{"compound": "Al2O3–B2O3–Ga2O3–BaO glass (64.8 mol% Al2O3, 18.1 mol% B2O3, 7.6 mol% Ga2O3, 9.5 mol% BaO)", "method": "ML-r²SCAN+rVV10", "remark": "a learned potential made the glass", "per-atom formation energy [eV atom⁻¹]": -3.0}
{"compound": "As42Sb34Se24 glass", "method": "ML-r²SCAN+rVV10", "remark": "a learned potential made the glass", "per-atom formation energy [eV atom⁻¹]": 0.0}
{"compound": "La0.56Si0.41Ti0.03O1.13N0.4 glass", "method": "ML-r²SCAN+rVV10", "remark": "a learned potential made the glass", "per-atom formation energy [eV atom⁻¹]": -3.0}
{"compound": "SiO2–Sc2O3–HfO2 glass (54.8 mol% SiO2, 19 mol% Sc2O3, 26.2 mol% HfO2)", "method": "ML-r²SCAN+rVV10", "remark": "a learned potential made the glass", "per-atom formation energy [eV atom⁻¹]": -3.4}